A fitted model's guesses for materials that may not exist (not calculations).

Calculations on Ba$_{9}$SnBr$_{15}$Cl$_{5}$ (C2/m, monoclinic) with ML-r2SCAN and r2SCAN+rVV10 yield an electronic permittivity of 3.28.